Machine-learning estimates, not calculations

With surrogate r2SCAN+rVV10, we obtain for tetragonal Ag2BaGeS4(110) covered by cubic NaBr(100) a work of separation of 0.4 J/m².

Calculations on P63/mmc Os(0001) on P-3m1 BaMg2Sb2(10-11) with surrogate r2SCAN+rVV10 (remark: this method failed a lab check: work of separation) yield a work of separation of 1.7 J/m².

With surrogate r2SCAN+rVV10, we obtain for Fm-3m Ir(111) on Pm-3m TmTl(111) a work of separation of 3.6 J/m².

Calculations on hexagonal Ti(0001) covered by hexagonal FeSn(0001) with surrogate r2SCAN+rVV10 yield a work of separation of 4.3 J/m².

With surrogate r2SCAN+rVV10, we obtain for Y(0001) on LaAlO3(11−20) (rhombohedral perovskite structure) (remark: this method failed a lab check: a work of adhesion's change between two substrates) a work of separation of 2.3 J/m².

Calculations on tetragonal Ni3P(110) covered by tetragonal CoPt(001) with surrogate r2SCAN+rVV10 yield a work of separation of 3.5 J/m².

With surrogate r2SCAN+rVV10, we obtain for NiAl(110) on ZnO(10−10) (remark: this method failed a lab check: a work of adhesion's change between two substrates) a work of separation of 1.7 J/m².

With surrogate r2SCAN+rVV10, we obtain for cubic SiGe(110) covered by orthorhombic Ba2ZnAs2(010) a work of separation of 0.8 J/m².

Calculations on hexagonal VP(10-10) covered by hexagonal Re(10-11) with surrogate r2SCAN+rVV10 yield a work of separation of 4.2 J/m².

Calculations on orthorhombic P(010) covered by cubic GaP(100) with surrogate r2SCAN+rVV10 yield a work of separation of 0.4 J/m².

Calculations on 4H-CdBr2(0001) [4H polytype] covered by CrB-type NiB(010) with surrogate r2SCAN+rVV10 (remark: this method failed a lab check: work of separation) yield a work of separation of 0.3 J/m².

Calculations on cubic HgF2(111) covered by tetragonal YB4(100) with surrogate r2SCAN+rVV10 (remark: this method failed a lab check: work of separation) yield a work of separation of 4.2 J/m².

With surrogate r2SCAN+rVV10, we obtain for Y(0001) on MoN(0001) (δ-MoN structure) (remark: this method has passed no lab check, and failed one on pairs that react) a work of separation of 4.5 J/m².

Calculations on face-centered cubic Pd(111) covered by β-Co(110) with surrogate r2SCAN+rVV10 yield a work of separation of 4 J/m².

With surrogate r2SCAN+rVV10, we obtain for rhombohedral Ni3Se2(10-11) covered by face-centered cubic Au(111) a work of separation of 1.3 J/m².

With surrogate r2SCAN+rVV10, we obtain for Pm-3m NbO(100) on Imm2 Cu2GeTe3(010) a work of separation of 2 J/m².